Cs4TiMnV9O22 (space group I4_1/amd) | ML-r2SCAN+U+rVV10 | bulk elastic modulus: 60 GPa
a-Al0.74Si0.13Ti0.13O1.63 | ML-r2SCAN with HSE06's shift (remark: a learned potential made the glass; this method failed a lab check) | estimated Tauc-plot optical bandgap: 4.37 eV
pyrochlore aluminum fluoride | ML-r²SCAN | ε_∞ (r2SCAN): 1.86
barium indium arsenide Ba3In2As4 (space group Pnma) | ML-HSEsol | E_f: -1.03 eV/atom
barium nickel arsenide BaNi2As2 (space group I4/mmm), neutral barium vacancy (V_{Ba}), Ba-rich | ML-r²SCAN | formation enthalpy: 3.68 eV
KLaSc2Te4 (space group R-3m) | ML-r²SCAN | estimated electronic band gap: 0.00 eV
TbAlPS5 (space group P2/m) | ML-r²SCAN | hole effective mass m_h*: 1.96 m₀
platinum bismuth selenide PtBi2Se (space group R-3m) | ML-r2SCAN+rVV10 | plasma frequency ω_p: 7.31 eV